Formula; Space group; Method; 12 component of the elastic stiffness tensor in Voigt notation [GPa]
AlCo4Y4; #12; ML-r2SCAN; 60